These calculated values have been blurred a little, so none is exact

approximate DFT-r2SCAN predicts that interstitial platinum (Pt$_{\mathrm{i}}$) diffusion in HfSiO$_{4}$ (I4$_{1}$/amd) (zircon-type, doubly positive) has a migration barrier (along [0 0 1]) of 1.6 eV. approximate DFT-r2SCAN gives interstitial tin (Sn$_{\mathrm{i}}$) diffusion in BN (P6$_{3}$/mmc) (hexagonal, net charge 0, unpaired electrons: 2) a migration barrier (within the (0 0 1) plane) of 0.04 eV. approximate DFT-HSE06 gives vacancy-assisted diffusion of substitutional tin on gallium sites in GaP (F-43m) (zinc-blende, doubly negative) a migration barrier (in all three dimensions) of 2.45 eV. approximate DFT-HSE06 gives Ca migration by the vacancy mechanism in AlN (P63mc) (wurtzite, on Al's site, paired with a vacancy of Al, charge -4) (remark: The guest and the vacancy have formal charges of one sign, so they may repel, and be kept together only by the definition) a migration barrier (within the (0 0 1) plane) of 2.54 eV. approximate DFT-r2SCAN gives N migration by the interstitial mechanism in ZrO2 (P42/nmc) (tetragonal, charge +3) (remark: The lowest form's or the saddle's largest moves, in the smaller cell and then in HSE06, add up to over 0.8 Å, so HSE06's value is less sure) a migration barrier (in all three dimensions) of 0.97 eV. approximate DFT-r2SCAN predicts that Pd migration by the interstitial mechanism in YOF (R-3m) (rhombohedral, charge 0) has a migration barrier (within the (0 0 1) plane) of 1.58 eV. approximate DFT-r2SCAN predicts that vacancy-assisted diffusion of substitutional indium on ruthenium sites in Ru (P6$_{3}$/mmc) (hcp) has a migration barrier (in all three dimensions) of 2.33 eV. approximate DFT-r2SCAN predicts that vacancy-assisted diffusion of substitutional carbon on oxygen sites in GeO$_{2}$ (P3$_{1}$21) (α-quartz, doubly negative) has a migration barrier (along [0 0 1]) of 2.9 eV. approximate DFT-r2SCAN gives interstitial ruthenium (Ru$_{\mathrm{i}}$) diffusion in SnO (P4/nmm) (tetragonal, singly positive, unpaired electrons: 1) (remark: The search reached its limit of time before it had tried every likely hop, so a lower path is likelier than usual) a migration barrier (within the (0 0 1) plane) of 1.37 eV. approximate DFT-r2SCAN predicts that interstitial zirconium (Zr$_{\mathrm{i}}$) diffusion in HfO$_{2}$ (Pca2$_{1}$) (polar orthorhombic, doubly positive, unpaired electrons: 2) (remark: The search reached its limit of time before it had tried every likely hop, so a lower path is likelier than usual; r2SCAN's barrier changed by +0.51 eV from the smaller supercell to the larger, so it may not be converged in the cell's size; If the spin changes on the way, to 0 unpaired electrons, the barrier in r2SCAN could be as low as 2.00 eV; If the spin changes on the way, to 0 unpaired electrons, the barrier in HSE06 could be as low as 2.05 eV) has a migration barrier (within the (0 1 0) plane) of 2.57 eV. approximate DFT-r2SCAN predicts that vacancy-assisted diffusion of substitutional carbon on oxygen sites in Y$_{2}$O$_{3}$ (Ia-3) (bixbyite, net charge 0) has a migration barrier (in all three dimensions) of 2.91 eV. approximate DFT-HSE06 gives interstitial tin (Sn$_{\mathrm{i}}$) diffusion in SiC (P6$_{3}$mc) (4H, net charge 0) (remark: r2SCAN's barrier changed by +0.55 eV from the smaller supercell to the larger, so it may not be converged in the cell's size) a migration barrier (within the (0 0 1) plane) of 2.59 eV. approximate DFT-r2SCAN gives interstitial manganese (Mn$_{\mathrm{i}}$) diffusion in ZnTe (F-43m) (zinc-blende, singly positive, unpaired electrons: 4) a migration barrier (in all three dimensions) of 0.89 eV. approximate DFT-r2SCAN predicts that interstitial chlorine (Cl$_{\mathrm{i}}$) diffusion in ordered In$_{0.5}$Ga$_{0.5}$As (P-4m2) (ordered zinc-blende, singly negative) (remark: The lowest form's or the saddle's largest moves, in the smaller cell and then in HSE06, add up to over 0.8 Å, so HSE06's value is less sure) has a migration barrier (within the (0 0 1) plane) of 0.75 eV. approximate DFT-r2SCAN gives interstitial nickel (Ni$_{\mathrm{i}}$) diffusion in CaF$_{2}$ (Fm-3m) (fluorite-type, net charge 0) a migration barrier (in all three dimensions) of 0.67 eV. approximate DFT-HSE06 predicts that vacancy-assisted diffusion of substitutional tellurium on arsenic sites in AlAs (F-43m) (zinc-blende, net charge 0) has a migration barrier (in all three dimensions) of 2.74 eV. approximate DFT-r2SCAN predicts that interstitial gallium (Ga$_{\mathrm{i}}$) diffusion in Al$_{5}$Y$_{3}$O$_{12}$ (Ia-3d) (garnet, triply positive) has a migration barrier (in all three dimensions) of 0.81 eV. approximate DFT-r2SCAN gives interstitial phosphorus (P$_{\mathrm{i}}$) diffusion in TiSrO$_{3}$ (I4/mcm) (tetragonal, net charge +5) a migration barrier (in all three dimensions) of 2.49 eV.